Estimates, from a fitted model

For each compound: ML-estimated electronic dielectric constant; ML-estimated fundamental gap [eV]; ML-estimated volume per atom [Å³]
SrLiP is 7.2, 2.1, 22.0
PdBr is 7.5, 1.3, 22.7
MoSrF6 (R-3) is 2.0, 2.4, 17.57
Cd2Si is 17, 0.51, 21.9
HgAl2Te4 is 8, 1.8, 31.3
SiInO3 is 3.3, 4.1, 13.49
Sr2Mg2Fe12O22 is 4.8, 2.0, 11.62
CdCr2Te4 is 10, 0.68, 27.4
SbP is 24, 0.8, 23.9
Bi10Fe7Br8O18 (P-1) is 5.4, 1.8, 18.36
MgGe2Cl2O2 is 3.9, 3.6, 19.32
ZnAs2N4 is 4.8, 3.0, 13.02
AlS (P63/mmc) is 5.8, 2.7, 21.1
As3Ba5 is 10, 0.62, 36.8
KF3 (C2/m) is 2.3, 3.6, 15.70
CuAs2NiO5 is 4.0, 2.6, 12.73
CuI2 is 6.9, 1.5, 32.1
HoLa2BN2O11 is 3.3, 4.6, 12.34
CoTa2Se5 is 19, 0.30, 21.0
Ca0.25Ba0.75O is 3.8, 4.3, 19.39
Zr2Dy2O7 is 4.2, 4.8, 13.15
Mo0.824W1.236S3 is 12, 1.5, 17.24
BrN is 3.7, 3.3, 28.0